# ML estimates for possibly hypothetical materials (not first-principles results)

1. Cu(111) grown on Ba3SnO(110): ML-r²SCAN+rVV10 (remark: this method failed a lab check) work of separation 1.12 J m⁻²
2. BSe (101) surface [I4/mmm, No. 139]: ML-r²SCAN E_surf 0.17 J m⁻²
3. interface of SrZr0.25Sn0.75O3 with AgTaO3 on a (001) SrTiO3 substrate: an ML model of a dielectric-dependent hybrid+SOC (remark: this method failed a lab check) valence band lineup (first layer measured from the second layer) -1.23 eV
4. Ba9Sr3Ga16O36 [P4/nbm]: ML-r²SCAN low-frequency dielectric constant 13.1
5. NbRh/Si(110), with Er segregated at the interface: ML-r²SCAN interfacial energy σ -0.71 J m⁻²
6. La7TeI12 [R-3, No. 148]: ML-r²SCAN+rVV10 estimated band-gap energy 0.00 eV
7. Sn3AuLa [I4mm, No. 107]: ML-r²SCAN (remark: without LO-TO splitting) maximum zone-center phonon frequency (no LO-TO splitting) 176 cm^-1
8. IrGa on SiGe(001): ML-r²SCAN interfacial energy σ 0.24 J m⁻²